Learned estimates of DFT results for known or invented materials (not first-principles results):

Calculations on a-Ti₃₆Se₆₀S₄ with ML-DFT-r2SCAN (remark: a learned potential made the glass) yield a static dielectric constant of 22.8.